Machine-learning estimates, not calculations

A substitutional cadmium impurity at the zirconium site next to nitrogen in an interstitial position in m-zirconium dioxide was studied in ML-estimated DFT-HSE06 (remark: shallow levels aren't counted), where its transition level (+4/+3) above E_v equals 0.05 eV.
A substitutional lithium impurity at the gallium site next to a substitutional rhenium impurity at the gallium site in wurtzite gallium(III) nitride was studied in ML-DFT-HSE06 (remark: shallow levels aren't counted), where its donor level (+1/0) above E_v equals 1.3 eV.
A substitutional chlorine impurity at the carbon site next to a substitutional magnesium impurity at the carbon site in 4H-silicon carbide (P63mc) was studied in ML-estimated DFT-HSE06, where its association energy (energy cost of separating the pair) for Fermi energy at the conduction band edge equals 0.64 eV.
Within ML-estimated DFT-HSE06, fluorine in an interstitial position next to nickel in an interstitial position in cubic indium(III) phosphide (F-43m) is found to have an association energy (energy cost of separating the pair) for neutral pair from neutral constituents of 0.78 eV.
A substitutional scandium impurity at the hafnium site next to beryllium in an interstitial position in o-hafnia (Pca21) was studied in ML-estimated DFT-HSE06, where its association energy (energy cost of separating the pair) for Fermi energy at the conduction band edge equals -0.05 eV.
Migration of the titanium interstitial in rutile stannic oxide (P42/mnm) (charge state +2) was studied in ML-predicted DFT-r2SCAN, where its migration barrier equals 0.67 eV.
Within ML-predicted DFT-r2SCAN, Co migration by the interstitial mechanism in Al2O3 (C2/m) (θ-phase, charge +2) is found to have a migration barrier of 0.44 eV.
Interstitial Co next to interstitial O in 2H-MoS2 (P63/mmc) was studied in ML-predicted DFT-HSE06, where its association energy (energy cost of separating the pair) for Co_i[0] + O_i[0] ⇌ (Co_i-O_i)[0] equals 0.15 eV.